compound & space group & method & refractive index at 589 nm \\
\hline
FrLaZnS3 & Cmcm & ML-r²SCAN+rVV10 shifted to the HSE06 gap & 2.24 \\